{"formula": "Cu₁₃S₂", "sg": "P1̄", "xc": "ML-r2SCAN+rVV10", "atomization energy per atom [eV per atom]": 4.00}
{"formula": "ordered Cs₀.₇₅K₀.₂₅Br", "sg": "Cmmm", "xc": "ML-r2SCAN+rVV10", "atomization energy per atom [eV per atom]": 3.13}